These calculated values have been blurred a little, so none is exact

When F on O's site next to Sc on Hf's site in monoclinic HfO2 in P21/c is calculated with approximate hybrid DFT (HSE06) (remark: at or just beyond a band edge in HSE06), the transition level above valence band (-1/-2) is 6.26 eV.